At the ML-r2SCAN+rVV10 level, Ta$_{2}$Fe$_{4}$ZnSi (P4/mmm, No. 123) shows a predicted band gap of 0.40 eV.
At the ML-r²SCAN level, Se in Al at 400 K shows a ΔG$_{seg}$ (bulk → GB) of -0.94 eV.
At the ML-r²SCAN level, PbScO(BO$_{3}$) (Pbcn, No. 60) shows a hole mass of 1.60 m_0.
According to an ML model of the study of a defect (r2SCAN, against HSE06's band edges), an interstitial H atom (H$_{\mathrm{i}}$) in half-Heusler TaIrGe (remark: further charges may be stable) has an energy of formation of the defect with the Fermi energy at the gap centre, in the growth limit that favours it of 1.61 eV.